Machine-learning estimates, not calculations

[surrogate HSE06] fluorite calcium fluoride, interstitial lithium atom neighboring substitutional tellurium on the fluorine site (remark: shallow levels aren't counted): trap level Et − Ev (+6/+4) = 0.71 eV
[ML-estimated HSE06] cubic indium phosphide (space group F-43m), interstitial nickel atom neighboring substitutional nitrogen on the phosphorus site (remark: shallow levels aren't counted): trap depth Ec − Et (+2/+1) = 1.17 eV
[ML-estimated HSE06] HfO2 (space group Pca21), Mg on Hf's site next to W on Hf's site: binding energy Eb (> 0 is attractive) for neutral defects = 5.14 eV
[estimated HSE06] 4H-silicon carbide (space group P63mc), silicon-site vacancy neighboring substitutional antimony on the carbon site: binding energy Eb (> 0 is attractive) for neutral defects = 5.98 eV
[ML-predicted HSE06] α-quartz SiO2 (space group P3221), K on Si's site next to a vacancy of O: binding energy Eb (> 0 is attractive) for K_Si′′ + V_O^{×} → (K_Si-V_O)′′ = 3.6 eV
[ML-predicted HSE06] wurtzite gallium nitride (space group P63mc), substitutional silicon on the gallium site neighboring substitutional silver on the gallium site: binding energy Eb (> 0 is attractive) for Ag_Ga′ + Si_Ga^{•} → (Ag_Ga-Si_Ga)^{×} = 0.75 eV
[surrogate r2SCAN] β-gallium oxide, arsenic–vacancy pair moving on the oxygen sublattice, q=-1: migration barrier = 3.74 eV
[ML-predicted r2SCAN] ZnTe (space group F-43m), Nb migration by the vacancy mechanism, zinc-blende, on Zn's site, paired with a vacancy of Zn, charge 0: migration barrier = 1.53 eV
[ML-predicted r2SCAN] rhombohedral yttrium oxyfluoride, Pd_i diffusion, q=+2: migration barrier = 2.03 eV
[ML-HSE06] α-Al2O3 (space group R-3c), C on O's site next to Li on Al's site: binding energy Eb (> 0 is attractive) for C_O′ + Li_Al′′ → (C_O-Li_Al)′′′ = -1.32 eV
[ML-predicted HSE06] carbon (space group Fd-3m), substitutional vanadium neighboring substitutional beryllium: binding energy Eb (> 0 is attractive) for Be_C′′ + vanadium_C^{•} → (Be_C-vanadium_C)′ = 3.49 eV
[estimated HSE06] hexagonal lanthanum oxide, substitutional magnesium on the lanthanum site neighboring substitutional carbon on the lanthanum site: binding energy Eb (> 0 is attractive) for C_La^{•} + Mg_La′ → (C_La-Mg_La)^{×} = 0.58 eV
[estimated HSE06] IGZO (space group P2/m), interstitial hydrogen atom neighboring substitutional tantalum on the indium site, ordered alloy structure: binding energy Eb (> 0 is attractive) for Ta_In^{••} + H_i^{•} → (Ta_In-H_i)^{•••} = -0.45 eV
[estimated HSE06] α-quartz germanium dioxide (space group P3121), substitutional zirconium on the germanium site neighboring substitutional phosphorus on the germanium site: binding energy Eb (> 0 is attractive) for P_Ge^{•} + Zr_Ge^{×} → (P_Ge-Zr_Ge)^{•} = 0.38 eV
[surrogate HSE06] anatase TiO2 (space group I41/amd), C on O's site next to interstitial C (remark: shallow levels aren't counted): trap level Et − Ev (+6/+4) = 2.5 eV
[ML-predicted HSE06] HfZrO4 (space group Pc), Lu on Zr's site next to W on Hf's site, an ordered alloy: binding energy Eb (> 0 is attractive) for Lu_Zr′ + W_Hf^{×} → (Lu_Zr-W_Hf)′ = 0.09 eV